| formula | symmetry | method | highest longitudinal phonon frequency at gamma [cm-1] |
|---|---|---|---|
| AgMgF3 | C2/m, no. 12 | ML-r²SCAN+rVV10 | 573 |
| BaAcAgS3 | P-1 | ML-r²SCAN+rVV10 | 284 |
| CuMgS2O8 | P2_1/c, no. 14 | ML-r²SCAN | 1293 |
| Mg3OCl4 | P2_13, no. 198 | ML-r²SCAN | 599 |
| AgBa3Be3(BO3)3F4 | R3m | ML-r²SCAN | 1387 |
| SnMnGeTe3 | Cc, no. 9 | ML-r²SCAN+rVV10 | 206 |
| AlInCd2S5 | Cmc2_1, no. 36 | ML-r²SCAN+rVV10 | 499 |
| Li2ScMn3F11 | I4mm | ML-r²SCAN+U | 584 |
| ZnBa3O4 | Pmc2_1, no. 26 | ML-r²SCAN | 539 |
| ordered Zr0.5Ti0.5S3 | Pm, no. 6 | ML-r²SCAN+rVV10 | 584 |
| ZnSi6H12N6O10 | P-1 | ML-r²SCAN+rVV10 | 3692 |
| La6Ga4O15 | R3, no. 146 | ML-r²SCAN | 730 |
| ScSbO4 | P2/c, no. 13 | ML-r²SCAN | 790 |
| MgBa2As2 | Cmc2_1, no. 36 | ML-r²SCAN+rVV10 | 276 |
| V6Lu2HoSe6S12 | P-1, no. 2 | ML-r²SCAN+U | 432 |
| ZnCu2GeTe4 | I-4, no. 82 | ML-r²SCAN | 220 |